compound, space group, system, method, remark, result
"I4/mcm SrS2(112) on Fd-3m Ge(110), fit 3", -, -, ML-r²SCAN+rVV10 with HSE06 band edges, -, Ev(SrS2) - Ev(Ge) -1.17 eV
HfNb/a-HfSiO4 stack, -, -, ML-r2SCAN meta-GGA, a learned potential made the glass, W_sep (unrelaxed) 2.75 J m⁻²
V3B2 (100)/gallium phosphate (10-10) interface, -, -, ML-r²SCAN+rVV10 with HSE06 band edges, this method failed a lab check, electron injection barrier 0.72 eV
R-3m RbLuS2(10-11) on R-3m GeSb2Te4(0001), -, -, ML-r²SCAN+rVV10 with HSE06 band edges, -, Ev(RbLuS2) - Ev(GeSb2Te4) -0.90 eV
scandium (0001) bonded to Al-terminated 211 MAX-type Nb2AlC (0001), -, -, ML-r²SCAN+rVV10, this method failed a lab check, work of separation 3.25 J m⁻²
PdCoN2, "P63/mmc, #194", (10-11) face, ML-r2SCAN meta-GGA, -, electron work function 5.07 eV
Hf2RhIrAs2, "Pm, #6", V_As, ML-r²SCAN with HSE06 band edges, further charges may be stable, (1+/0) donor level above the valence band 0.44 eV
K2Nb3Se6, "Amm2, #38", (010) face, ML-r2SCAN meta-GGA, -, electron work function 2.06 eV